Estimates, from a fitted model

For each compound: ML-estimated volume per atom [Å³ per atom]; ML-estimated highest zone-centre phonon frequency [cm⁻¹]; ML-estimated melting point [kelvin]; ML-estimated Debye θ [kelvin]; ML-estimated total thermal conductivity [W/(m K)]
P2Bi2PbO9, 13.8 1000 1257 310 1.41
C5H2O7I, 12.8 3100 449 250 2.47
K2BaBr5.91I0.09, 35 190 781 140 0.57
SnBr4O12, 15.6 870 560 230 1.80
RbZrVF7, 14.7 630 1108 320 1.28
NbH2Os, 9.2 1200 1474 400 33.5
Li9Sm3Ge12O32F2, 12.3 920 1447 460 2.24
RbCr2PSe10, 27 450 884 170 0.87
Li3B20, 7.8 1100 2031 1200 39.7
Ba2InNbSe6 (Fm-3m), 28 270 1359 200 0.51
BBrO, 21 1600 446 200 4.61
Ba13Si10H12O34F10, 13.4 2000 1271 360 1.53
W3H2AgF12 (Cm), 13.1 1400 677 210 1.44
Zn2H8Se3N2O12, 10.7 2400 608 320 0.95
C20H16Br4AlO8Te8, 15.8 3400 587 190 1.87
CaBiGaB1.92As0.08O7 (Cmm2), 11.5 1200 1366 430 1.84